# Neural-network predictions for materials that may not exist

[ML-r2SCAN+rVV10] C16H12Br2O3 (space group Cc): electron effective mass = 7.9 m₀
[ML-r2SCAN] RbMoO3(AsO3) (space group Pna21): bulk modulus B0 = 42.4 GPa
[ML-r2SCAN] Pt3Te2 (space group R-3m), (01-15) surface: vacuum work function = 4.75 eV
[ML-r2SCAN+rVV10] Na3ErCl6 (space group C2): low-frequency dielectric constant = 5.81
[ML-r2SCAN with HSE06 band edges] Mo5Si3/GaN(10-10) stack (remark: this method failed a lab check): electron Schottky barrier = 0.84 eV
[ML-r2SCAN] MgIr2/ZnS(001) stack: interfacial energy γ = 0.49 J/m²
[ML-r2SCAN+U] UNCl (space group P4/nmm) (remark: without LO-TO splitting): highest optical phonon frequency at Γ = 565 cm^-1
[an ML model of the study of a defect (r2SCAN+rVV10, against HSE06's band edges)] Na2Sr3PaSe6 (space group C2/m), interstitial Pa (remark: further charges may be stable): defect formation enthalpy at mid-gap EF under the growth conditions most favourable to the defect = 2.56 eV
[ML-r2SCAN] MgSnP14 (space group Pnma), (011) surface: E_vac − E_VBM = 5.43 eV
[ML-r2SCAN] Mo3Ag on amorphous Al2O3 (remark: a learned potential made the glass): W_sep (unrelaxed) = 1.13 J/m²
[ML-r2SCAN+rVV10] CsSn7Se14 (space group P-3): bulk modulus B0 = 20.0 GPa
[ML-r2SCAN] Si9Ni2P12Pt (space group Cm), at 300 K: lattice contribution to thermal conductivity in the isotopically pure limit = 10.4 W/mK
[ML-r2SCAN] amorphous Ge–S (12 at.% Ge and 88 at.% S) (remark: a learned potential made the glass): total dielectric constant (electronic + ionic) = 4.95
[ML-r2SCAN] CsRbCdSn (space group P2_1/m), (101) surface: E_vac − E_VBM = 2.01 eV
[ML-r2SCAN+rVV10] K(110) bonded to corundum-structured Al2O3(0001) (remark: this method failed a lab check): reversible work per unit area to separate the interface into two free surfaces = 0.93 J/m²
[ML-r2SCAN+rVV10 with HSE06 band edges] fcc Cu(111)/cubic Cs2PtCl6(100) contact (remark: this method failed a lab check): electron Schottky barrier = 0.94 eV